Machine-learning estimates, not calculations

Formula	Functional	Separation work [J/m2]
P63/mmc Er(10-11) on Pnma Pt2Ge3(100)	surrogate r2SCAN+rVV10	3.91